Surrogate-model predictions

Task: estimate the ML-r²SCAN+rVV10 result for cobalt disilicide (110) [Fm3̄m] deposited on rhodium(110) [Fm3̄m].
Answer: work of separation 4.79 J/m²

Q: What does ML-r²SCAN+rVV10 give for AuSn(0001) [P6₃/mmc] deposited on magnesium tetraboride (100) [Pnma] (remark: this method failed a lab check: work of separation)?
A: The work of separation is 1.79 J/m².

Q: What does ML-r²SCAN+rVV10 give for thorium monophosphide (100) [Fm3̄m] deposited on germanium(100) [Fd3̄m] (remark: this method failed a lab check: work of separation)?
A: The work of separation is 1.72 J/m².

Q: What does ML-r²SCAN+rVV10 give for copper scandium oxide (101̄0) [P6₃/mmc] deposited on Ho₂O₂Se(0001) [P3̄m1]?
A: The work of separation is 1.16 J/m².

Task: estimate the ML-r²SCAN+rVV10 result for barium tungstate (001) [I4₁/a] deposited on barium magnesium tungstate (100) [Fm3̄m].
Answer: work of separation 1.16 J/m²

Task: estimate the ML-r²SCAN+rVV10 result for ruthenium(101̄0) [P6₃/mmc] deposited on Sr₃SnO(110) [Pm3̄m].
Answer: work of separation 2.02 J/m²

Q: What does ML-r²SCAN+rVV10 give for P4/mcc NbTe4(100) on Fd-3m ScNi2(110)?
A: The work of separation is 2.31 J/m².

Task: estimate the ML-r²SCAN+rVV10 result for zirconium monogermanide (110) [Pnma] deposited on sodium chloride (100) [Fm3̄m] (remark: this method failed a lab check: work of separation).
Answer: work of separation 0.43 J/m²